At the ML-DFT-r2SCAN level, a (112) slab of strontium copper oxide SrCuO$_{2}$ (space group P4/mmm) shows a surface energy σ of 1.09 J/m2.
According to ML-DFT-r2SCAN, LaMgAg$_{4}$ intermetallic (space group Cmmm) has a predicted band-gap energy of 0.00 eV.
According to ML-DFT-r2SCAN, Mg as a dilute alloying solute in Ba (barium) (space group P6$_{3}$/mmc) has a heat of solution with respect to the pure elemental solute of 0.28 eV.
According to ML-DFT-r2SCAN, the potassium magnesium aluminum fluoride KMgAlF$_{6}$ (space group Imma) has an effective mass (holes) of 9.2 m_0.
According to ML-DFT-r2SCAN, Na$_{2}$Li(NH$_{2}$)$_{3}$ (space group P4$_{2}$/m) has a bulk modulus B of 23.7 GPa.
At the ML-r2SCAN+rVV10 level, amorphous Mo85Si15 oxynitride with 37% N (remark: a learned potential made the glass) shows a volumetric mass density of 5.20 g/cc.
At the ML-DFT-r2SCAN level, the chromium vanadium boride CrV$_{2}$B$_{6}$ (space group P6/mmm) shows a bulk modulus B of 269 GPa.
According to ML-r2SCAN+rVV10, amorphous Sn55Si25Co20 oxide (remark: a learned potential made the glass) has an E of 99 GPa.
According to an ML model of a dielectric-dependent hybrid+SOC, the K$_{0.5}$Na$_{0.5}$TaO$_{3}$/LaAl$_{0.5}$In$_{0.5}$O$_{3}$ heterojunction, (001) orientation, at the in-plane lattice constant of SrTiO$_{3}$ (remark: this method failed a lab check) has a ΔE$_{v}$ (K$_{0.5}$Na$_{0.5}$TaO$_{3}$ relative to LaAl$_{0.5}$In$_{0.5}$O$_{3}$) of -0.07 eV.
According to ML-r2SCAN with hybrid band edges, amorphous Nd0.8Sn0.2O1.6 on 4H-SiC (remark: a learned potential made the glass; this method failed a lab check; 4f levels left out) has a ΔE$_{c}$ (Nd$_{0.8}$Sn$_{0.2}$O$_{1.6}$ relative to 4H-SiC) of -0.44 eV.
At the ML-r2SCAN+rVV10 with HSE06 band edges level, P-4m2 Ga2AsP(100) [zincblende (110)] on Fm-3m Tl2PtCl6(110) shows a ΔE$_{v}$ (Ga$_{2}$AsP relative to Tl$_{2}$PtCl$_{6}$) of 1.94 eV.
According to ML-r2SCAN+rVV10, a film of fcc Pt (111) on trigonal BaSb$_{2}$O$_{6}$ (11$\bar{2}$0) (remark: this method failed a lab check) has an interface separation energy of 1.55 J/m2.
At the ML-DFT-HSE06 level, SrLi$_{16}$Si$_{3}$S$_{12}$O$_{3}$ (space group Pmc2$_{1}$) shows a high-frequency dielectric constant of 3.59.
At the ML-r2SCAN+rVV10 level, the lanthanum tantalum phosphide La$_{6}$TaP$_{4}$ (space group Cmcm) shows an E$_{form}$ of -1.28 eV/atom.
According to ML-r2SCAN+rVV10, amorphous Zr$_{0.45}$Ti$_{0.37}$Hf$_{0.18}$O$_{2}$ (remark: a learned potential made the glass) has a formation energy per atom of -3.55 eV/atom.
At the ML-DFT-r2SCAN level, Li4Si9O20 (space group C2) shows an effective mass (holes) of 13.2 m_0.